Surrogate-model predictions

According to estimated HSE06 hybrid DFT, the (H(i)–Fe(In)) defect complex in InGaZnO4 in P2/m (an ordered alloy) (remark: shallow levels aren't counted) has a transition level above valence band (+2/+1) of 0.03 eV.

According to surrogate HSE06 hybrid DFT, the (C(i)–Cd(Hf)) defect complex in monoclinic HfO2 has a binding energy (positive if they attract) (Cd_Hf(-2) + C_i(+2) → Cd_Hf–C_i(0)) of 2.02 eV.